# Output of a DFT surrogate for real and hypothetical materials

With ML-HSEsol, we obtain for monoclinic Th11K24PoSe36 (Cm) a predicted bandgap energy of 2.65 eV.
With ML-HSE06, we obtain for hexagonal Cs2K4SbAs (P-6m2) a predicted bandgap energy of 0.70 eV.
With ML-HSE06, we obtain for monoclinic CrVSiAg4Cl (C2/c) a predicted bandgap energy of 0.00 eV.
With ML-HSE06, we obtain for LuCu3S3 (R-3) a predicted bandgap energy of 2.35 eV.
Calculations on orthorhombic PuLa3Rb3O8 (Pmn21) with ML-HSE06 yield a predicted bandgap energy of 3.25 eV.
With ML-HSE06, we obtain for rhombohedral CuSrLi3S3 (R3m) a predicted bandgap energy of 2.99 eV.
Calculations on triclinic C8H8BrN3O5Ru (P-1) with ML-HSE06 yield a predicted bandgap energy of 3.27 eV.
With ML-HSE06, we obtain for orthorhombic LaK5O4 (Pbca) a predicted bandgap energy of 3.23 eV.
With ML-HSE06, we obtain for monoclinic C6H10Te2 (P21/c) a predicted bandgap energy of 2.85 eV.
Calculations on orthorhombic TiCl2F2 (Immm) with ML-HSE06 yield a predicted bandgap energy of 3.43 eV.
With ML-HSE06, we obtain for BiRhTeO6 (P-31c) a predicted bandgap energy of 2.85 eV.
Calculations on rhombohedral Bi6CaS4 (R-3m) with ML-HSE06 yield a predicted bandgap energy of 0.00 eV.
Calculations on tetragonal Hg4SnSbAsSe3 (I-4m2) with ML-HSE06 yield a predicted bandgap energy of 0.00 eV.
Calculations on monoclinic C21H15FN (C2) with ML-HSE06 yield a predicted bandgap energy of 3.00 eV.
With ML-HSE06, we obtain for triclinic NaKC5N8O9 (P-1) a predicted bandgap energy of 3.31 eV.
Calculations on trigonal PdNi2ThRb4Se8 (P-3m1) with ML-DD-r2SCANH with spin-orbit coupling yield a predicted bandgap energy of 1.28 eV.
With ML-HSE06, we obtain for BiCdSiS4 (P4/nnc) a predicted bandgap energy of 2.93 eV.
With ML-HSE06, we obtain for monoclinic ScAcK2Te4 (P2/m) a predicted bandgap energy of 1.90 eV.
With ML-HSE06+D3, we obtain for tetragonal TiCdCuHgSe4 (I-4) a predicted bandgap energy of 0.83 eV.
With ML-HSE06, we obtain for Y5Al2Bi (I4/mcm) a predicted bandgap energy of 0.00 eV.
With ML-HSE06, we obtain for tetragonal NbCuRa4S3 (P4/nmm) a predicted bandgap energy of 0.00 eV.
With ML-HSE06, we obtain for monoclinic TaMn2Tl3S6 (C2/m) a predicted bandgap energy of 0.17 eV.
Calculations on monoclinic PdNiO2 (C2/m) with ML-HSE06 yield a predicted bandgap energy of 1.40 eV.
Calculations on monoclinic Nb2Ba5Sb2O15 (C2/m) with ML-HSE06 yield a predicted bandgap energy of 4.42 eV.
With ML-PBE0, we obtain for triclinic Zn16GeSi15O48 (P1) a predicted bandgap energy of 6.07 eV.
Calculations on CuAlCr4Se8 (F-43m) with ML-HSE06 yield a predicted bandgap energy of 1.20 eV.
Calculations on monoclinic CoCrTa2Sr2O10 (P21) with ML-GW (G₀W₀@HSE06) yield a predicted bandgap energy of 3.34 eV.
Calculations on tetragonal InPbNaO4 (P4322) with ML-HSE06 yield a predicted bandgap energy of 2.40 eV.
Calculations on monoclinic TaGaCaSrO6 (Cc) with ML-HSE06 yield a predicted bandgap energy of 5.80 eV.
With ML-HSE06, we obtain for Ba3Ag2Bi3P3Pt4 (Fmmm) a predicted bandgap energy of 0.00 eV.
With ML-QSGW, we obtain for CaGeOCl (C2) a predicted bandgap energy of 2.67 eV.
With ML-HSE06, we obtain for rhombohedral RuZnNi2O6 (R3) a predicted bandgap energy of 0.65 eV.